{"formula": "barium zincate (0001) (P3121) on top of molybdenum ditelluride (0001) (P63/mmc)", "xc": "ML-r2SCAN+rVV10 with HSE06 band edges", "barrier height for holes going from BaZnO2 to MoTe2 [eV]": -0.56}
{"formula": "silver zinc tin sulfide (001) (I-42m) on top of lead titanate (100) (Pm-3m)", "xc": "ML-r2SCAN+rVV10 with HSE06 band edges", "barrier height for holes going from Ag2ZnSnS4 to PbTiO3 [eV]": 0.68}
{"formula": "boron phosphide (100) (F-43m) on top of lead titanate (100) (P4mm)", "xc": "ML-r2SCAN+rVV10 with HSE06 band edges", "barrier height for holes going from BP to PbTiO3 [eV]": 1.94}
{"formula": "I-42d CuGaSe2(110) on Cmcm Gd3NbO7(100)", "xc": "ML-r2SCAN+rVV10 with HSE06 band edges", "remark": "4f levels left out", "barrier height for holes going from CuGaSe2 to Gd3NbO7 [eV]": 2.60}
{"formula": "yttrium niobate (22-1) (C2/c) on top of silver(III) oxide (110) (Fdd2)", "xc": "ML-r2SCAN+rVV10 with HSE06 band edges", "barrier height for holes going from YNbO4 to Ag2O3 [eV]": -0.30}
{"formula": "strontium carbonate (101) (Pnma) on top of barium titanate (010) (Amm2), lattice match 2", "xc": "ML-r2SCAN+rVV10 with HSE06 band edges", "barrier height for holes going from SrCO3 to BaTiO3 [eV]": -0.62}
{"formula": "copper aluminum ditelluride (001) (I-42d) on top of indium arsenide (110) (F-43m), lattice match 2", "xc": "ML-r2SCAN+rVV10 with HSE06 band edges", "barrier height for holes going from CuAlTe2 to InAs [eV]": -0.04}
{"formula": "boron arsenide (110) (F-43m) on top of cadmium diarsenide (100) (I4122)", "xc": "ML-r2SCAN+rVV10 with HSE06 band edges", "barrier height for holes going from BAs to CdAs2 [eV]": 0.16}
{"formula": "hafnium oxide (110) (Fm-3m) on top of neodymium(III) sulfide (101) (Pnma)", "xc": "ML-r2SCAN+rVV10 with HSE06 band edges", "remark": "4f levels left out", "barrier height for holes going from HfO2 to Nd2S3 [eV]": -1.95}
{"formula": "copper tantalum sulfide (110) (P-43m) on top of zinc sulfide (110) (F-43m)", "xc": "ML-r2SCAN+rVV10 with HSE06 band edges", "barrier height for holes going from Cu3TaS4 to ZnS [eV]": 0.89}
{"formula": "P4/nmm BiOCl(001) on R3m KBrO3(11-20)", "xc": "ML-r2SCAN+rVV10 with HSE06 band edges", "barrier height for holes going from BiOCl to KBrO3 [eV]": -0.86}
{"formula": "SrCu2O2 (100) (I41/amd) on top of bismuth vanadate (010) (C2/c)", "xc": "ML-r2SCAN+rVV10 with HSE06 band edges", "barrier height for holes going from SrCu2O2 to BiVO4 [eV]": 1.67}